## Sn3Ni8Ge2As2O24 (C222)
ML-r2SCAN+U and HSE06 results
reflectance below the gap: 0.135

## Mg4Sb2O (I4/mmm)
ML-r2SCANh, of the electrons alone, at long wavelengths results
refractive index: 3.10

## BeCa2O3 (F-43m)
ML-r2SCAN shifted to the HSE06 gap results
Abbe number: 43.7

## PdCoAs (P4/nmm)
ML-DFT-r2SCAN results
resistivity times mean free path: 34.4 ×10⁻¹⁶ Ω m²

## HfTiGe2 (I-4m2)
ML-DFT-r2SCAN results
resistivity times mean free path: 26.8 ×10⁻¹⁶ Ω m²

## MnTl3Rb3Cl8 (R-3m)
ML-r2SCAN+U+rVV10 shifted to the HSE06 gap results
refractive index at 589 nm (across c): 1.79

## LaCuBCo (P4/nmm)
ML-DFT-r2SCAN results
highest plasma frequency: 3.95 eV

## NbCa3LiO6 (R-3c)
ML-DFT-r2SCAN results
vibrational free energy (1000 K): -245 meV/atom

## WO3 (001) grown on ZnWO4 (010)
ML-r2SCAN+rVV10 results
interface dipole: -0.28 eV

## AgNd2RbS4 (Cmcm), at 300 K
ML-DFT-r2SCAN results
lattice thermal conductivity in 100 nm grains: 1.36 W/(m K)

## Zn2Sr2O2SeS (P3m1), La(Sr)
ML-r2SCAN with HSE06 band edges results
remark: further charges may be stable
transition level below conduction band (+1/0): 0.03 eV

## Pb2Rh2MnScS8 (Cm)
ML-DFT-r2SCAN results
longitudinal sound speed: 4.07 km/s

## Cu3Sr2 (R-3m)
ML-DFT-r2SCAN results
volume: 26.2 Å³/atom

## La3TaO7 (Cmcm)
ML-DFT-r2SCAN results
elastic constant (C44): 74.9 GPa

## ZrHf2Ca3As6 (C2/m)
ML-DFT-r2SCAN results
highest plasma frequency: 2.15 eV

## BaCu6P4 (P-6m2)
ML-DFT-r2SCAN results
largest spin moment within a sphere: 0.30 μB